Estimated by a model fitted to DFT

{"compound": "BiOBr (001) [P4/nmm]/NdB3O6 (10-1) [C2/c] stack", "method": "ML-estimated r2SCAN+rVV10", "work of separation per unit area [J/m^2]": 0.32}
{"compound": "RbLaS2 (10-14) [R-3m]/Na2Te (110) [Fm-3m] stack", "method": "ML-estimated r2SCAN+rVV10", "work of separation per unit area [J/m^2]": 0.38}
{"compound": "Pd (001) on BeO (10−10)", "method": "ML-estimated r2SCAN+rVV10", "remark": "this method failed a lab check: a work of adhesion's change between two substrates", "interface separation energy [J/m^2]": 0.9}
{"compound": "Ag (111) on polar orthorhombic hafnia-structured ZrO2 (100)", "method": "ML-estimated r2SCAN+rVV10", "remark": "this method failed a lab check: a work of adhesion's change between two substrates", "interface separation energy [J/m^2]": 0.73}
{"compound": "InTe (111) [Fm-3m]/NiS (11-20) [R3m] stack", "method": "ML-estimated r2SCAN+rVV10", "work of separation per unit area [J/m^2]": 1.05}
{"compound": "IrO2 (101) [P42/mnm]/PdGe (111) [Pnma] stack", "method": "ML-estimated r2SCAN+rVV10", "work of separation per unit area [J/m^2]": 2.28}
{"compound": "Fm-3m VN(100) on Pm-3m SrTl(100)", "method": "ML-estimated r2SCAN+rVV10", "work of separation per unit area [J/m^2]": 1.36}
{"compound": "Fm-3m AgBr(110) on P43212 Cu2S(101)", "method": "ML-estimated r2SCAN+rVV10", "work of separation per unit area [J/m^2]": 0.58}
{"compound": "Sr (111) on Ru-terminated RuSi (111)", "method": "ML-estimated r2SCAN+rVV10", "remark": "this method has passed no lab check, and failed one on pairs that react", "interface separation energy [J/m^2]": 2.51}
{"compound": "I4/mmm In(001) on I4/mmm Gd2BiO2(101)", "method": "ML-estimated r2SCAN+rVV10", "work of separation per unit area [J/m^2]": 0.72}
{"compound": "KMgF3 (100) [Pm-3m]/CeO2 (111) [Fm-3m] stack", "method": "ML-estimated r2SCAN+rVV10", "work of separation per unit area [J/m^2]": 0.58}
{"compound": "Pnma Sn2S3(001) on I-4 InPS4(100)", "method": "ML-estimated r2SCAN+rVV10", "work of separation per unit area [J/m^2]": 0.23}
{"compound": "Ba(110) on GaN(10−10) (wurtzite structure)", "method": "ML-estimated r2SCAN+rVV10", "remark": "this method failed its lab check", "interface separation energy [J/m^2]": 1.7}
{"compound": "SnO2 (100) [P42/mnm]/RuTe2 (110) [Pa-3] stack", "method": "ML-estimated r2SCAN+rVV10", "work of separation per unit area [J/m^2]": 0.82}
{"compound": "RuAl (110) on N-terminated tungsten carbide-structured TaN (0001)", "method": "ML-estimated r2SCAN+rVV10", "remark": "this method has passed no lab check, and failed one on pairs that react", "interface separation energy [J/m^2]": 4.04}
{"compound": "Ca (110) [Fm-3m]/CuRhO2 (10-14) [R-3m] stack", "method": "ML-estimated r2SCAN+rVV10", "remark": "this method failed a lab check: work of separation", "work of separation per unit area [J/m^2]": 4.75}